The (2 1 1) facet of cubic Ni₂LiGe (#225) was studied in ML-r2SCAN, where its work function equals 3.8 eV.
monoclinic FeAsO₃ (#15) was studied in ML-r2SCAN, where its hole mass equals 9 m_e.
Ge0.9375Sn0.0625/Si0.4375Ge0.5625 on In0.625Ga0.375As(001) was studied in ML-HSE06 + SOC (remark: this method failed a lab check), where its electron barrier from the first layer into the second equals 0.0 eV.
Within ML-HSE06, the (0 0 1) facet of tetragonal ordered ZnSe₀.₅S₀.₅ (#122) (from the bulk band edges) is found to have an ionization potential of 6.1 eV.
Al0.0625Ga0.9375As/Hg0.5Zn0.5S on GaAs(001) was studied in ML-HSE06 + SOC (remark: this method failed a lab check), where its hole barrier from the first layer into the second equals 0.9 eV.
Within ML-HSE06 + SOC, an In₀.₁₈₇₅Al₀.₆₈₇₅Ga₀.₁₂₅N/Mg₀.₁₂₅Cd₀.₁₂₅Zn₀.₇₅O heterostructure (substrate: ZnO(0001)) (remark: this method failed a lab check) is found to have a hole barrier from the first layer into the second of -0.3 eV.
amorphous Ga45Zn38W17 oxide was studied in ML-r2SCAN+rVV10 (remark: a learned potential made the glass), where its Young's modulus equals 75 GPa.
A neutral vacant aluminum site (VAl) in hexagonal Al₆Cu₃Sr₂ (#189) (Al-rich) was studied in ML-r2SCAN, where its defect formation energy equals 1.3 eV.
triclinic Al₂NiGe₃O₁₀ (#2) was studied in ML-r2SCAN, where its shear modulus equals 89 GPa.
A neutral vacant scandium site (VSc) in rhombohedral Pd₂Sc₃ (#148) (Sc-rich) was studied in ML-r2SCAN, where its defect formation energy equals 1.8 eV.
amorphous Ge28As14Si8S50 was studied in an ML model of a learned potential, where its density equals 3.1 g/cm³.
Within ML-r2SCAN+rVV10, the tetragonal MnGa (001)/cubic ZrO₂ (110) interface (remark: this method failed a lab check) is found to have a work of separation of 1.8 J/m².